These calculated values have been blurred a little, so none is exact

{"compound": "wurtzite GaN", "space_group": "P63mc", "system": "As on N's site next to Be on Ga's site", "method": "approximate hybrid DFT (HSE06)", "remark": "As_N–Be_Ga can rearrange into a lower defect", "binding energy (positive if they attract) (As_N(0) + Be_Ga(0) → As_N–Be_Ga(0)) [eV]": 1.21}
{"compound": "zinc blende ZnS", "space_group": "F-43m", "system": "Ag_{Zn}-Cl_{S}", "method": "approximate hybrid DFT (HSE06)", "binding energy (positive if they attract) (Fermi level at the conduction band's bottom) [eV]": 1.07}
{"compound": "zinc-blende GaSb", "space_group": "F-43m", "system": "Be on Ga's site next to a vacancy of Sb", "method": "approximate hybrid DFT (HSE06)", "remark": "v_Sb can rearrange into a lower defect", "binding energy (positive if they attract) (between neutral defects) [eV]": 0.6}
{"compound": "monoclinic ZrO2", "space_group": "P21/c", "system": "Ta_{Zr}-O_{i}", "method": "approximate hybrid DFT (HSE06)", "binding energy (positive if they attract) (Fermi level at mid-gap) [eV]": 0.31}
{"compound": "zinc blende SiC", "system": "O_{C}-H_{i}", "method": "approximate hybrid DFT (HSE06)", "binding energy (positive if they attract) (O_C(+2) + H_i(+1) → O_C–H_i(+3)) [eV]": -0.68}
{"compound": "theta-Al2O3", "system": "Hf_{Al}-H_{i}", "method": "approximate hybrid DFT (HSE06)", "binding energy (positive if they attract) (Hf_Al(-1) + H_i(-1) → Hf_Al–H_i(-2)) [eV]": -0.05}
{"compound": "diamond (C)", "system": "N_{C}-N_{C}", "method": "approximate hybrid DFT (HSE06)", "binding energy (positive if they attract) (between neutral defects) [eV]": 3.97}
{"compound": "zinc blende GaAs", "space_group": "F-43m", "system": "O_{As}-Si_{Ga}", "method": "approximate hybrid DFT (HSE06)", "binding energy (positive if they attract) (between neutral defects) [eV]": 1.51}
{"compound": "C-type Y2O3", "system": "Al_{Y}-Al_{Y}", "method": "approximate hybrid DFT (HSE06)", "binding energy (positive if they attract) (Al_Y(-1) + Al_Y(0) → Al_Y–Al_Y(-1)) [eV]": 0.46}
{"compound": "MgO", "space_group": "Fm-3m", "system": "Na_{Mg}-Sc_{Mg}", "method": "approximate hybrid DFT (HSE06)", "binding energy (positive if they attract) (between neutral defects) [eV]": 6.21}
{"compound": "rutile SnO2", "system": "V_{O}-H_{i}", "method": "approximate hybrid DFT (HSE06)", "binding energy (positive if they attract) (Fermi level at mid-gap) [eV]": -0.85}
{"compound": "α-quartz SiO2", "space_group": "P3221", "system": "Ge_{Si}-N_{O}", "method": "approximate hybrid DFT (HSE06)", "binding energy (positive if they attract) (Fermi level at the valence band's top) [eV]": 0.26}